ML-r2SCAN meta-GGA predicts that Ru5ZrSi6 [Pmmm] has an average interband ε₂ between 800 and 2500 nm of 22.
ML-r2SCAN meta-GGA gives WGa2Ti5C4 [P-4m2, No. 115] an average interband ε₂ between 800 and 2500 nm of 34.
ML-r2SCAN meta-GGA gives Ga3ZnSn2Sr2 [Cm, No. 8] an average interband ε₂ between 800 and 2500 nm of 30.
ML-r2SCAN meta-GGA predicts that In2SrBa2 [C2/m, No. 12] has an average interband ε₂ between 800 and 2500 nm of 24.
ML-r2SCAN meta-GGA gives GaRu2Tb [P4/mmm, No. 123] an average interband ε₂ between 800 and 2500 nm of 28.
ML-r²SCAN+rVV10 predicts that CrRbTe2 [I-4m2, No. 119] has an average interband ε₂ between 800 and 2500 nm of 5.
ML-r2SCAN meta-GGA gives ZnHo [Pnma, No. 62] an average interband ε₂ between 800 and 2500 nm of 36.
ML-r2SCAN meta-GGA gives Zn2Sc3YGe2 [R-3m, No. 166] an average interband ε₂ between 800 and 2500 nm of 23.
ML-r2SCAN meta-GGA predicts that AlLi2SrSi [Imm2, No. 44] has an average interband ε₂ between 800 and 2500 nm of 9.
ML-r2SCAN meta-GGA gives Ag4ScP2 [R-3m, No. 166] an average interband ε₂ between 800 and 2500 nm of 11.
ML-r²SCAN+rVV10 gives Tl3Sc6GeSb3Se8 [P312, No. 149] an average interband ε₂ between 800 and 2500 nm of 6.
ML-r2SCAN meta-GGA gives Pb3Pd5 [Cmcm, No. 63] an average interband ε₂ between 800 and 2500 nm of 50.
ML-r²SCAN+rVV10 predicts that Pd2CoS6 [P-31m, No. 162] has an average interband ε₂ between 800 and 2500 nm of 20.
ML-r²SCAN+rVV10 predicts that PdGeSi4 [P2/m] has an average interband ε₂ between 800 and 2500 nm of 13.
ML-r2SCAN meta-GGA gives Ni8HfLa3 [R3m, No. 160] an average interband ε₂ between 800 and 2500 nm of 51.
ML-r2SCAN meta-GGA gives Fe2MgTi3 [P4/mmm, No. 123] an average interband ε₂ between 800 and 2500 nm of 35.
ML-r2SCAN meta-GGA gives Co2V12Mn11Ta3 [R-3m, No. 166] an average interband ε₂ between 800 and 2500 nm of 49.
ML-r2SCAN meta-GGA gives InPt2La2 [Cmmm, No. 65] an average interband ε₂ between 800 and 2500 nm of 31.
ML-r2SCAN meta-GGA predicts that Au2La2TiMg2Sc [P-4m2, No. 115] has an average interband ε₂ between 800 and 2500 nm of 38.
ML-r2SCAN meta-GGA predicts that Ga6Au3La2 [P-62m, No. 189] has an average interband ε₂ between 800 and 2500 nm of 40.
ML-r2SCAN meta-GGA predicts that InCuPd2Sc4 [R-3m, No. 166] has an average interband ε₂ between 800 and 2500 nm of 24.
ML-r2SCAN meta-GGA predicts that Bi4YAs5 [Immm, No. 71] has an average interband ε₂ between 800 and 2500 nm of 52.
ML-r2SCAN meta-GGA gives Sn3Pd12S [P4/mmm, No. 123] an average interband ε₂ between 800 and 2500 nm of 47.
ML-r2SCAN meta-GGA gives PdIn2ZnBa3 [C2/m, No. 12] an average interband ε₂ between 800 and 2500 nm of 29.